Predictions of a model fitted to DFT for known or invented materials (not simulated directly):

With ML-r²SCAN+rVV10, we obtain for amorphous Ta$_2$O$_5$-BaO-Y$_2$O$_3$ (molar ratio 47.3:47.3:5.3) (remark: a learned potential made the glass) a formation energy of -3.24 eV/atom. With ML-r2SCAN, we obtain for the (102) surface of N$_3$Ta$_2$ (No. 115) a work function of 4.00 eV. Calculations on BeCd3S4 (Pmn21) with ML-r²SCAN and r²SCAN+rVV10 yield a static dielectric constant of 8.9. Calculations on BiGaKS (No. 9) with ML-r2SCAN yield an electronic permittivity of 8.1. With ML-r²SCAN+rVV10 with HSE06 band edges, we obtain for interstitial Cs in CsTlTe2 (I4/mcm) (in the growth that favours it most) (remark: further charges may be stable) a formation energy with Fermi level in mid gap of 1.60 eV. Calculations on AlBa$_2$FO$_3$ (No. 107) (at 300 K) with ML-r2SCAN yield an isotopically pure lattice thermal conductivity of 5.6 W/(m K). Calculations on Im$\bar{3}$m Na(111) on a Cmcm YSi(010) substrate with ML-r²SCAN+rVV10 (remark: this method failed a lab check) yield a work of separation of 0.72 J/m². Calculations on the Fm$\bar{3}$m SrTe(100)/Fm$\bar{3}$m Ar(111) heterojunction with ML-r²SCAN+rVV10 with HSE06 band edges yield a valence offset (film less substrate) of 6.46 eV. Calculations on K4Al3Ge3Te12I (P-43n) with ML-r2SCAN yield a formation energy of -0.68 eV per atom. With ML-r²SCAN+rVV10 and HSE06, we obtain for Br$_2$Cl$_4$K$_2$Nb (No. 12) a static dielectric constant of 7.3. Calculations on the point defect V$_\text{P}$ in Ba$_2$P$_3$SbSi$_2$ (No. 5) with ML-HSE06 (remark: further charges may be stable) yield a transition level above valence band (+1/0) of 0.90 eV. With ML-r2SCAN, we obtain for Sr in Rh at 450 K a free energy of segregation to grain boundaries of -1.86 eV. With ML-r2SCAN, we obtain for the Pt(Rh) alloy at 850 K a free energy of segregation to grain boundaries of 0.06 eV. With an ML model of a dielectric-dependent hybrid + SOC, we obtain for the β-(Al$_{0.375}$Ga$_{0.625}$)$_2$O$_3$–β-(In$_{0.125}$Ga$_{0.875}$)$_2$O$_3$ heterointerface, ($\bar{2}$01) orientation, at the in-plane lattice constant of β-AlIn$_{0.25}$Ga$_{0.75}$O$_3$ (remark: this method failed a lab check) an electron barrier from the first layer into the second of -0.63 eV. Calculations on the (11$\bar{2}$0) surface of Ag$_6$Bi$_5$In$_4$Sn$_2$ (No. 182) with ML-r²SCAN+rVV10 yield a work function of 4.23 eV. Calculations on B$_3$Co$_3$Mn$_6$Pd$_5$Ti$_9$ (No. 194) with ML-r2SCAN yield a bulk modulus of 146 GPa.